Formula & Symmetry & Method & Imaginary part of the interband dielectric function at 0.75 eV \\
\hline
Ti2Pd3Ru & #166 & ML-DFT-r2SCAN & 50.8 \\
CaSc2Al9 & #1 & ML-DFT-r2SCAN & 63 \\
Mg3Pt3Sb2 & C2/m & ML-DFT-r2SCAN & 37.3 \\
Nb4InB2Sb & P-6m2 & ML-DFT-r2SCAN & 40.0 \\
Cu9ZnGa2 & #123 & ML-DFT-r2SCAN & 22.5 \\
Ca3LaSi3SbIr2Pd2 & #99 & ML-r2SCAN+rVV10 & 20.1 \\
L12 Ni3Cu & - & ML-DFT-r2SCAN & 46.9 \\
Ag5SnGe & #123 & ML-DFT-r2SCAN & 40.6 \\
Hf3In4BAuC & Pm & ML-DFT-r2SCAN & 39.5 \\
Ir5W4 & #139 & ML-DFT-r2SCAN & 65 \\
Ni4Zn & #166 & ML-DFT-r2SCAN & 52 \\
Ba3Cu2Sc3 & Cmcm & ML-r2SCAN+rVV10 & 41.4 \\
In2SnPd3 & #123 & ML-DFT-r2SCAN & 28.8 \\
YAg4 & #139 & ML-DFT-r2SCAN & 32.1 \\
AuTaSbS5 & #129 & ML-r2SCAN+rVV10 & 6.1 \\
Nb6CSe5 & #12 & ML-DFT-r2SCAN & 32.7 \\
Zr8Sc3GaRe4Ag2 & #1 & ML-DFT-r2SCAN & 49.8 \\
CoRuFeSi & Pmmm & ML-DFT-r2SCAN & 25.7 \\
K4Y6U2Ti3S9 & #164 & ML-DFT-r2SCAN & 23.5 \\
RuInNb & #129 & ML-DFT-r2SCAN & 26.6 \\
Fe3Co2As2P3 & #156 & ML-DFT-r2SCAN & 27.2 \\
Y3Rh2Pd & P4/mmm & ML-DFT-r2SCAN & 41.7 \\
TiNb2Al3Zn4 & #12 & ML-DFT-r2SCAN & 35.5 \\
Sr3Ag4Sn4 & #71 & ML-DFT-r2SCAN & 26.2 \\
AlZnFePt & P-1 & ML-DFT-r2SCAN & 47.8 \\
TiRh3As2 & #194 & ML-DFT-r2SCAN & 37.2 \\
Y2Pt3AgFe4 & P-4m2 & ML-DFT-r2SCAN & 49.7 \\
Ba2MgAl2 & Immm & ML-DFT-r2SCAN & 26.5 \\
Ca4Hf5In8Cu8Pt & #129 & ML-DFT-r2SCAN & 40.3 \\
Ba2Mg4Sn3Bi & #115 & ML-DFT-r2SCAN & 8.1 \\
Ba3Zn4Al2 & #12 & ML-DFT-r2SCAN & 40.4 \\
InGaS & #47 & ML-r2SCAN+rVV10 & 12.4 \\